Values estimated by a neural network for materials that may not exist (not first-principles results)

Calculations on monoclinic AgCrP₂Se₆ (P2₁/c) with ML-r2SCAN+rVV10 yield a mean electron mass of 3.5 m_e.

With ML-r2SCAN meta-GGA, we obtain for YWN3 (Cmcm) a mean electron mass of 0.70 m_e.

With ML-r2SCAN meta-GGA, we obtain for monoclinic Hf₂(PO₄)₂(SO₄) (Pc) a mean electron mass of 7.4 m_e.

With ML-r2SCAN meta-GGA, we obtain for rhombohedral SrCaMg₂O₄ (R3̄m) a mean electron mass of 0.54 m_e.